Surrogate-model predictions

Calculations on Mn on Hf moving with a neighbouring V_Hf [-3] in HfO2 (Pca21) (polar orthorhombic) with ML-estimated r2SCAN yield a migration energy of 2.7 eV.

Calculations on diffusing Bi interstitials with charge +3 in 4H-SiC with ML-r2SCAN yield a hopping barrier for long-range diffusion of 3.35 eV.

With surrogate r2SCAN, we obtain for Mn on interstitial sites carrying total charge +1 in TiO2 (rutile) a migration barrier of 0.76 eV.

With ML-predicted r2SCAN, we obtain for migration of interstitial gallium in LiTaO3 (R3c) (rhombohedral, charge +1) a migration barrier of 0.94 eV.

With ML-r2SCAN, we obtain for the interstitial W atom [+4] in InGaAs2 (ordered zinc-blende) a hopping barrier for long-range diffusion of 1.41 eV.

With ML-estimated HSE06, we obtain for P-site Cl with an adjacent P vacancy [-1] in zinc-blende InP a hopping barrier for long-range diffusion of 2.29 eV.

Calculations on Be migration by the vacancy mechanism in CdTe (F-43m) (zinc-blende, on Cd's site, paired with a vacancy of Cd, charge -2) with ML-HSE06 yield a kinetic barrier to long-range diffusion of 1.61 eV.

With ML-estimated r2SCAN, we obtain for Fe(i) carrying total charge +2 in zinc-blende ZnSe a migration energy of 0.56 eV.

With ML-estimated HSE06, we obtain for interstitial Mo atoms carrying total charge 0 in zinc-blende ZnTe a migration enthalpy of 1.07 eV.

Calculations on vacancy-assisted Zn on Mo sites (with V_Mo) in bcc Mo with surrogate r2SCAN yield a migration barrier of 1.5 eV.

With ML-estimated r2SCAN, we obtain for interstitial Cr in charge state +3 in HfZrO4 (ordered ferroelectric) a diffusion barrier of 2.7 eV.

With ML-r2SCAN, we obtain for La_Zn + V_Zn complex carrying total charge -1 in ZnS (zinc-blende) a migration enthalpy of 1.79 eV.

Calculations on Se hopping via vacancies in C (Fd-3m) (diamond-cubic, on C's site, paired with a vacancy of C, charge -2) with surrogate r2SCAN yield a long-range migration barrier of 8.85 eV.

Calculations on diffusing P interstitials, q = +5 in SiO2 (P3221) (α-quartz) with estimated HSE06 yield an activation energy for migration of 1.93 eV.

With estimated r2SCAN, we obtain for Ti_i carrying total charge +1 in GaSb (zinc-blende) a diffusion barrier of 1.34 eV.

With ML-r2SCAN, we obtain for I_O + V_O complex carrying total charge +1 in θ-Al2O3 a diffusion barrier of 4.06 eV.

With ML-r2SCAN, we obtain for Ru_Zr–V_Zr pair in ZrN (Fm-3m) (rock-salt) a kinetic barrier to long-range diffusion of 3.73 eV.

Calculations on the 0 state of interstitially diffusing Cr in Si (diamond-cubic) with estimated r2SCAN yield a migration energy of 0.98 eV.

With surrogate HSE06, we obtain for vacancy-assisted Cl on O sites (with V_O) [+1] in SrTiO3 (tetragonal) a rate-limiting migration barrier of 2.19 eV.

With surrogate r2SCAN, we obtain for migration of interstitial tungsten in Ga2O3 (C2/m) (β-phase, charge +3) a diffusion barrier of 1.36 eV.

With ML-predicted r2SCAN, we obtain for interstitial silicon diffusion in La2O3 (P-3m1) (hexagonal, charge -2) an energy barrier for diffusion (excluding formation) of 1.15 eV.

With ML-estimated r2SCAN, we obtain for O-site Br with an adjacent O vacancy in the +3 charge state in SnO2 (rutile) a migration barrier of 2.25 eV.

Calculations on interstitially diffusing As with charge +3 in zinc-blende GaP with estimated HSE06 yield a migration enthalpy of 1.54 eV.

Calculations on Mn migration by the interstitial mechanism in AlN (P63mc) (wurtzite, charge +1) with surrogate r2SCAN yield a migration enthalpy of 2.58 eV.

Calculations on interstitial I diffusion in MgO (Fm-3m) (rock-salt, charge +3) with ML-predicted HSE06 yield a migration barrier of 1.88 eV.

With ML-r2SCAN, we obtain for vacancy-mediated B_Y (V_Y partner) in charge state -3 in bixbyite Y2O3 a kinetic barrier to long-range diffusion of 2.16 eV.

Calculations on interstitial F in Au (Fm-3m) (fcc) with ML-r2SCAN yield a kinetic barrier to long-range diffusion of 0.31 eV.

With surrogate r2SCAN, we obtain for Mo(i)^+3 in quartz-type GeO2 a long-range migration barrier of 1.04 eV.

Calculations on interstitially diffusing Hf, q = 0 in Cu2O (Pn-3m) (cuprite) with surrogate r2SCAN yield a kinetic barrier to long-range diffusion of 0.78 eV.

Calculations on the interstitial S atom in charge state -2 in AlAs (zinc-blende) with ML-r2SCAN yield a migration barrier of 1.26 eV.

With estimated r2SCAN, we obtain for migration of interstitial F in MoS2 (P63/mmc) (bulk 2H, charge +1) a kinetic barrier to long-range diffusion of 1.34 eV.

Calculations on Cr_int in the 0 charge state in ZrO2 (P42/nmc) (tetragonal) with surrogate r2SCAN yield a long-range migration barrier of 1.84 eV.